Estimates for ideal, clean interfaces

ML-r2SCAN+rVV10 gives cubic Xe(111) with a B2 ErMg(100) overlayer (remark: this method failed a lab check: work of separation) an interfacial work of separation of 0.54 J/m².
ML-r2SCAN+rVV10 predicts that cubic SrTe(100) with a pyrochlore Ca₂Ta₂O₇(100) overlayer has an interfacial work of separation of 0.63 J/m².
ML-r2SCAN+rVV10 predicts that cubic CoSi₂(111) with an orthorhombic Nb₃B₄(101) overlayer has an interfacial work of separation of 3.68 J/m².
ML-r2SCAN+rVV10 gives La(111) on MoC(10−10) (tungsten carbide structure) (remark: this method has passed no lab check, and failed one on pairs that react) an interfacial work of separation of 3.68 J/m².
ML-r2SCAN+rVV10 predicts that δ-ZnCl₂(110) with a 4H SiC(10-10) overlayer has an interfacial work of separation of 1.24 J/m².
ML-r2SCAN+rVV10 gives rhombohedral RbIO₃(11-20) with a hexagonal Cd(10-10) overlayer (remark: this method failed a lab check: work of separation) an interfacial work of separation of 0.49 J/m².
ML-r2SCAN+rVV10 gives hexagonal Li₃P(0001) with a cubic Rb₂SnCl₆(111) overlayer an interfacial work of separation of 0.43 J/m².
ML-r2SCAN+rVV10 predicts that Y₂SiO₅(001) with a Rh(001) overlayer (remark: this method failed a lab check: a work of adhesion's change between two substrates) has an interfacial work of separation of 1.3 J/m².